{"formula": "C14H8Ag2N8", "sg": "P-1", "xc": "ML-r2SCAN+rVV10", "bulk modulus B [GPa]": 21}